Estimates for ideal, clean interfaces

We ran ML-r²SCAN+rVV10 on cubic GaSb(100) covered by orthorhombic LaOS(201) and found that its work of separation is 0.99 J/m².
We ran ML-r²SCAN+rVV10 on Pbcn W2C(101) on P-3m1 ZrTe2(0001) and found that its work of separation is 1.76 J/m².
When Cr(110) bonded to MoB2(01−12) (rhombohedral MoB2 structure) is calculated with ML-r²SCAN+rVV10 (remark: this method has passed no lab check, and failed one on pairs that react), the work of separation is 4.1 J/m².
When trigonal IrGe4(10-11) covered by tetragonal Mo3B2(100) is calculated with ML-r²SCAN+rVV10, the work of separation is 3.55 J/m².
When Im-3m Ta(110) on Pm-3m HfRu(111) is calculated with ML-r²SCAN+rVV10, the work of separation is 4.77 J/m².
We ran ML-r²SCAN+rVV10 on cubic KMgH3(110) covered by orthorhombic CaSnO3(010) and found that its work of separation is 1.59 J/m².
When Cmcm CrB(010) on I4/mcm CuAl2(101) is calculated with ML-r²SCAN+rVV10, the work of separation is 4.06 J/m².
We ran ML-r²SCAN+rVV10 on Fm-3m BaF2(110) on Immm CsO(010) and found that its work of separation is 0.46 J/m².
We ran ML-r²SCAN+rVV10 on orthorhombic Zn2PN3(100) covered by tetragonal InBi(102) (remark: this method failed a lab check: work of separation) and found that its work of separation is 0.65 J/m².
When rhombohedral MoS2(0001) covered by cubic FeNi3(111) is calculated with ML-r²SCAN+rVV10 (remark: this method failed a lab check: work of separation), the work of separation is 1.45 J/m².
We ran ML-r²SCAN+rVV10 on monoclinic Sc2Si2O7(110) covered by tetragonal K2HgO2(001) and found that its work of separation is 0.33 J/m².
We ran ML-r²SCAN+rVV10 on monoclinic Ir4Si5(001) covered by hexagonal Lu(0001) and found that its work of separation is 4.37 J/m².
When tetragonal InGaAs2(100) [zincblende (110)] covered by cubic Ag3PO4(110) is calculated with ML-r²SCAN+rVV10, the work of separation is 1.09 J/m².
When I4/mcm Ba3TiS5(001) on C2/m Ga2O3(100) is calculated with ML-r²SCAN+rVV10, the work of separation is 0.76 J/m².
We ran ML-r²SCAN+rVV10 on P42/mnm MoO2(101) on P-3m1 TiSe2(0001) and found that its work of separation is 0.66 J/m².
We ran ML-r²SCAN+rVV10 on hexagonal ZnS(0001)A covered by cubic Cu(100) (remark: this method failed a lab check: work of separation) and found that its work of separation is 1.54 J/m².